Machine-learning estimates, not calculations

| Crystal | Symmetry | Case | Theory | Remark | Result |
|---|---|---|---|---|---|
| polar orthorhombic hafnium oxide | Pca21 | defect pair of As substituting for Hf and N substituting for O | surrogate hybrid DFT (HSE06) | shallow levels aren't counted | ε(0/2−) − E_v 3.85 eV |
| cubic boron nitride | - | defect pair of Be substituting for B and Ti substituting for B | ML-predicted hybrid DFT (HSE06) | shallow levels aren't counted | ε(0/1−) − E_v 4.58 eV |
| wurtzite aluminum nitride | - | interstitial As (As(i)) diffusion, q = +1 | ML-DFT (r2SCAN) | - | migration barrier 1.13 eV |
| 4H-SiC | P63mc | Sb on Si's site next to interstitial Li | ML-hybrid DFT (HSE06) | - | binding energy E_b (Fermi energy at mid-gap, energy cost of separating the pair) -0.34 eV |
| wurtzite gallium nitride | P63mc | defect pair of Ca substituting for Ga and Ti substituting for Ga | surrogate hybrid DFT (HSE06) | shallow levels aren't counted | ε(1+/0) − E_v 0.13 eV |
| HfSiO4 | I41/amd | Mg on Si's site next to Nb on Hf's site | ML-predicted hybrid DFT (HSE06) | - | binding energy E_b (Mg(Si)^{2-} + Nb(Hf)^{1+} → (Mg(Si)-Nb(Hf))^{1-}, energy cost of separating the pair) 1.24 eV |
| monoclinic zirconia | - | interstitial Mo (Mo(i)) diffusion, q = +1 | ML-DFT (r2SCAN) | - | migration barrier 2.7 eV |
| cubic scandium oxide | - | defect pair of Li substituting for Sc and a vacancy on the O sublattice | surrogate hybrid DFT (HSE06) | shallow levels aren't counted | ε(1−/2−) − E_v 5.1 eV |
| zinc-blende gallium arsenide | F-43m | defect pair of interstitial Cl and interstitial Cr | surrogate hybrid DFT (HSE06) | - | binding energy E_b (Cl(i)^{1-} + Cr(i)^{1+} → (Cl(i)-Cr(i))^{0}, energy cost of separating the pair) 0.88 eV |
| HfZrO4 | Pc | Mg on Hf's site next to Na on Hf's site, an ordered alloy | ML-estimated hybrid DFT (HSE06) | shallow levels aren't counted | ε(3−/5−) − E_v 2.14 eV |
| cubic BAs | F-43m | Ba on B's site next to interstitial K | ML-estimated hybrid DFT (HSE06) | shallow levels aren't counted | ε(2+/1+) − E_v 0.17 eV |
| wurtzite zinc oxide | - | interstitial P (P(i)) diffusion, q = -1 | ML-estimated DFT (r2SCAN) | - | migration barrier 1.15 eV |
| GeO2 | P42/mnm | Mo migration by the interstitial mechanism, rutile, charge +6 | surrogate hybrid DFT (HSE06) | - | migration barrier 1.7 eV |
| α-Al2O3 | R-3c | Br on O's site next to Cl on O's site | ML-estimated hybrid DFT (HSE06) | shallow levels aren't counted | ε(2+/0) − E_v 6.95 eV |
| diamond cubic silicon | - | defect pair of substitutional Al and interstitial Na | ML-estimated hybrid DFT (HSE06) | - | binding energy E_b (Fermi energy at the valence band edge, energy cost of separating the pair) 0.57 eV |
| sinoite (disilicon dinitride oxide) | - | defect pair of B substituting for Si and S substituting for N | ML-predicted hybrid DFT (HSE06) | - | binding energy E_b (B(Si)^{0} + S(N)^{1+} → (B(Si)-S(N))^{1+}, energy cost of separating the pair) 1.04 eV |